Estimates for ideal, clean interfaces

With surrogate r2SCAN+rVV10, we obtain for the MgAu (100) (Pm$\bar{3}$m)/MgTe$_2$ (100) (Pa$\bar{3}$) interface (remark: this method failed a lab check: work of separation) a work of separation (WoS) of 1.74 J m-2.

Calculations on the CrB (010) (Cmcm)/BaZnF$_4$ (110) (Cmc2$_1$) interface with surrogate r2SCAN+rVV10 (remark: this method failed a lab check: work of separation) yield a work of separation (WoS) of 1.34 J m-2.

Calculations on P63/mmc Mo2GaC(0001) on I-42d CuAlSe2(110) with surrogate r2SCAN+rVV10 (remark: this method failed a lab check: work of separation) yield a work of separation (WoS) of 2.54 J m-2.

With surrogate r2SCAN+rVV10, we obtain for Pbcn W2C(101) on P-6m2 MoP(10-11) a work of separation (WoS) of 4.15 J m-2.